# Output of a DFT surrogate for known or invented materials (not calculations)

Compound  Symmetry  Method  Bulk modulus (K) [GPa]
tetragonal Zr2CoGa8  P4/mmm, No. 123  ML-r2SCAN meta-GGA  112
monoclinic SrBO2(OH)  P2_1/c, No. 14  ML-r2SCAN meta-GGA  65
orthorhombic Sr3Hf7ZrTi2O23  P2_12_12_1, No. 19  ML-r2SCAN meta-GGA  156
AlGeTe3  P-1  ML-r²SCAN+rVV10  17